Formula	Space group	System	Functional	Result
Hf6C4As	Cmcm	pair of As_Hf and Hf_As antisite defects, charge: 0	ML-DFT-r2SCAN	close anti-site pair energy 7.41 eV
Ba3Fe2O6 (barium iron oxide)	I4/mmm	-	ML-r2SCAN+rVV10	estimated VBM–CBM gap 1.54 eV
Y3GeGaS7	P63	-	ML-r2SCAN and HSE06	ion-clamped dielectric constant 6.68
Sc2Ti3TeSe6	P-31m	(0001) surface	ML-r2SCAN+rVV10	vacuum work function 5.11 eV